Estimates, from a fitted model

Each compound, then its ML-estimated static dielectric constant
DyGaN3: 19.0
Na2Rb4Si6O15: 6.0
CaMgO6Ti2: 66
Ti0.25Ce0.25Hf0.25Pt0.24Pd0.01O2: 21.8
In15KC11N6: 17.0
Ge2B2O7: 6.0
Cu2ZnGe2O7: 8.8
TaNdCa2O6: 26.8
BiSmO3: 30.9
Zn0.99Pd0.01Cl2: 5.5
NbSnTbO6: 20.0
Sr2Nd0.8Mn0.2WO6: 20.6
Ca0.79Sr0.21MnO3: 36.3
Sr3CaNb2O9: 32.8
NbNa2I7: 8.8
MoAgRbO4: 7.5